# Learned estimates of DFT results for possibly hypothetical materials (not simulated directly)

Formula, Space group, Case, Functional, Remark, Result
Ba5TeSe4, Immm, Cs on Ba's site, ML-DD-RSH-CAM, further charges may be stable, transition level above valence band (0/-1) 0.5 eV
Ca2MnTiO6, P2_1/c, -, ML-r2SCAN meta-GGA, -, electron effective mass 0.7 m_e
zinc thiogallate (100)/copper gallium diselenide (101) stack, -, -, ML-r2SCAN+rVV10 with HSE06 band edges, -, valence offset (film less substrate) -1.6 eV
a-Ga0.78Mg0.1Ta0.07La0.05O1.52, -, -, ML-r2SCAN+rVV10, a learned potential made the glass, Young's modulus 110 GPa
YCu4As2, P4_2/mnm, -, ML-r2SCAN meta-GGA, -, resistivity at 300 K 20 μΩ cm
NiPtSn, P2_1/m, -, ML-r2SCAN meta-GGA, -, plasma frequency 4.6 eV
BiNb3C2, P-3m1, -, ML-revTPSS, -, formation energy -0.4 eV/atom
monolayer MoSe2 on IrTe2, -, -, ML-r2SCAN+rVV10 with HSE06 band edges, this method failed a lab check, electron barrier 1.0 eV
diiron boride (101) on top of manganese selenide (100), -, -, ML-r2SCAN+rVV10 with HSE06 band edges, this method failed a lab check, electron barrier 1.4 eV
KPrMgCdS4, P3m1, -, ML-r2SCAN meta-GGA, -, formation energy -1.6 eV/atom
Ba3Si2O7, I4/mmm, -, ML-DFT (PBEsol), -, estimated band gap 2.8 eV
Y6HfIn2CoNi5, Imm2, -, ML-r2SCAN meta-GGA, -, bulk modulus 86 GPa
AgPdCrO4, P4_122, -, ML-r2SCAN+U, -, formation energy -1.1 eV/atom
C8H8RbF3N4O3S, P-1, -, ML-r2SCAN+rVV10, -, bulk modulus 15 GPa
amorphous As81Sr19 oxynitride with 18% N, -, -, an ML model of a learned potential, -, density 4.1 g/cm³
ScAu2, I4/mmm, -, ML-r2SCAN meta-GGA, -, formation energy -0.9 eV/atom
Ni14GeAs, P4/mmm, -, ML-r2SCAN meta-GGA, -, formation energy -0.1 eV/atom
amorphous Ga18Ge60Te22, -, -, ML-r2SCAN+rVV10, a learned potential made the glass, formation energy 0.0 eV/atom
K3Al2Te4, P-1, (100) facet, ML-r2SCAN meta-GGA, -, ionization potential 3.8 eV
CaYMg6, Amm2, -, ML-r2SCAN meta-GGA, -, estimated band gap 0.0 eV
crystalline Al on amorphous SiO2, -, -, ML-r2SCAN meta-GGA, a learned potential made the glass; this method failed a lab check, effective work function 3.9 eV
a-Nb0.46Si0.44Ti0.1O2.23, -, -, ML-r2SCAN+rVV10, a learned potential made the glass, formation energy -2.9 eV/atom
Ti3Ta/hafnium silicate gate stack, -, -, ML-r2SCAN meta-GGA, a learned potential made the glass, unrelaxed work of separation 3.2 J/m²
molybdenum(110) deposited on magnesium aluminate (001), -, -, ML-r2SCAN+rVV10 with HSE06 band edges, -, electron barrier 2.8 eV